Estimates, from a fitted model

For each compound: ML-estimated thermal expansion coefficient α [10⁻⁶/K]; ML-estimated shear modulus [GPa]; ML-estimated thermal conductivity [W m⁻¹ K⁻¹]; ML-estimated bulk modulus [GPa]
Gd0.2Ca0.8: 21, 9.4, 13.4, 20.0
HoCO3F: 10, 49.4, 3.02, 117
Mo0.2V0.8: 8, 48.1, 33.2, 182
ZnAl6S10: 10, 44.3, 2.88, 96
KSi2BiO6: 15, 30.2, 1.61, 46.3
CuGe2: 16, 39.4, 39.3, 91
Mg3.01N0.99: 17, 33.8, 39.9, 61
CsLa3GeO7: 11, 39.8, 1.41, 92
BeV1.25Sb0.75O6: 6.5, 36.4, 5.1, 53
Sc6In3Ge6H2C6: 11, 49.3, 9.2, 93
Ir0.9Re0.1: 6.1, 236, 87, 353
F7PdRb5: 26, 14.2, 1.08, 31.8
Ir0.06Pt0.94 (Fm-3m): 9, 65, 45.5, 286